A fitted model's guesses for known or invented materials.

Mg3Al2Ag6Te3 (R-3m, rhombohedral) / ML-DFT-r2SCAN / imaginary part of the interband dielectric function at 1.5 eV 17.0
Ta8Ti2Ge7PdRu14 (Fm-3m, cubic) / ML-DFT-r2SCAN / minimum reflectance of the dip 51.2 %
Na3PS4 (P-421c) / ML-r2SCAN+rVV10 / predicted V(∂E_g^dir/∂V) 1.51 eV
Sc6PdGa5 (Cmmm, orthorhombic) / ML-DFT-r2SCAN / optical reflectivity R at 550 nm 52.7 %
Cu2W2Te5 (P21/m) / ML-r2SCAN+rVV10 / DOS(E_F) 0.178 per eV per atom
In6MoO12 (R-3, rhombohedral), neutral Mo-site vacancy, under molybdenum-rich conditions / ML-DFT-r2SCAN / ΔM_tot 0.06 Bohr magnetons
Fe2OsP (Amm2, orthorhombic) / ML-DFT-r2SCAN / minimum reflectance of the dip 51.1 %
IrPa2O7 (Pnma, orthorhombic) / ML-r2SCAN+rVV10 / lowest energy among non-FM spin configurations, referenced to FM -2 meV per magnetic atom
Sr2LaAsO6 (Fm-3m, cubic) / ML-DFT-r2SCAN / lattice vibrational free energy at 50 K 57.7 meV/atom
MnRh2Cu (I4/mmm, tetragonal) / ML-DFT-r2SCAN / Q_LSP (−ε′/ε″) at 633 nm 0.26
Ag2CdGeSe4 (I-4, tetragonal) / ML-DFT-r2SCAN / CB1–CB2 separation 2.15 eV
FeCuP2 (P-3m1) / ML-DFT-r2SCAN / largest sphere-integrated spin magnetisation 1.38 Bohr magnetons
Rb2Hg3F8 (C2/m, monoclinic) / ML-DFT-r2SCAN / non-SOC r2SCAN band gap 2.50 eV
Ca6Zn6CuPd23Au3 (I4/mmm, tetragonal) / ML-DFT-r2SCAN / Debye velocity 2.26 km s⁻¹
MgFe4As2 (P42/mnm, tetragonal) / ML-DFT-r2SCAN / (ρλ)_max (worst transport axis) 27.6 ×10⁻¹⁶ Ω m²
VIrAl2 (Fm-3m, cubic) / ML-DFT-r2SCAN / minimum reflectance of the dip 27.9 %